Estimates from a network trained on simulations for materials that may not exist (not calculations):

[ML-r2SCAN+rVV10 with HSE06 band edges] P-4m2 CdZnTe2(100) [zincblende (110)] on P-4m2 InGaAs2(001) [zincblende (100)]: valence offset (film less substrate) = -0.35 eV
[ML-r2SCAN with HSE06's shift] amorphous Ge16In45As39 (remark: a learned potential made the glass; this method failed a lab check): predicted Tauc gap = 0.57 eV
[ML-r²SCAN] pyrochlore Gd2Pd2O7, neutral O vacancy (V_O), oxygen-rich environment: defect formation energy = 2.46 eV
[ML-r2SCAN with hybrid band edges] Hf0.8Be0.2O1.8/MoTe2 monolayer insulator-semiconductor interface (remark: a learned potential made the glass; this method failed a lab check): electron barrier = 1.93 eV